an ML model of a learned potential predicts that non-crystalline Si0.87Y0.13O1.94 has a density of 2.52 g/cm³.
an ML model of a learned potential gives non-crystalline S0.69As0.2Si0.09Ge0.02 a density of 2.35 g/cm³.
an ML model of a learned potential predicts that non-crystalline Si0.47Se0.41Sb0.12 has a density of 3.67 g/cm³.
an ML model of a learned potential gives non-crystalline Se0.54Sb0.38Te0.08 a density of 5.27 g/cm³.
an ML model of a learned potential predicts that amorphous Al34Si33Sc33 oxynitride with 18% N has a density of 3.08 g/cm³.
an ML model of a learned potential predicts that non-crystalline gallium aluminum tantalum oxynitride (Al/(Ga+Al+Ta) = 0.36, Ta/(Ga+Al+Ta) = 0.14, N/(N+O) = 0.38) has a density of 4.72 g/cm³.
an ML model of a learned potential gives non-crystalline Se0.57Te0.21Ge0.11Al0.11 a density of 4.42 g/cm³.
an ML model of a learned potential predicts that non-crystalline silicon scandium magnesium oxynitride (Sc/(Si+Sc+Mg) = 0.33, Mg/(Si+Sc+Mg) = 0.2, N/(N+O) = 0.06) has a density of 2.95 g/cm³.
an ML model of a learned potential predicts that non-crystalline Se0.87Ga0.13 has a density of 4.24 g/cm³.
an ML model of a learned potential predicts that amorphous Ge53Te37Se10 has a density of 5.22 g/cm³.
an ML model of a learned potential predicts that amorphous Si66Al26Y8 oxide has a density of 2.53 g/cm³.
an ML model of a learned potential predicts that non-crystalline Te0.4Sb0.31As0.29 has a density of 5.80 g/cm³.